Approximate values from a learned model for possibly hypothetical materials

compound & space group & system & theory & remark & result \\
\hline
GeTe glass (atomic ratio Ge:Te = 24:76) & - & - & an ML model of a learned potential & - & density 5.34 g/cm³ \\
Sr12Nd2SnTe2Se15 & I212121 & at 300 K & ML-r2SCAN & - & isotopically pure lattice thermal conductivity 2.39 W/(m K) \\
Sn3TeSe2 & P2/c, No. 13 & - & ML-r2SCAN, over all directions & - & mean electron effective mass 0.181 m_e \\
InAs/AlxGa1−xSb (x = 0.1875) (substrate: InAs0.625Sb0.375(001)) & - & - & ML-HSE06+SOC & this method failed a lab check & hole barrier from the first layer into the second -0.42 eV \\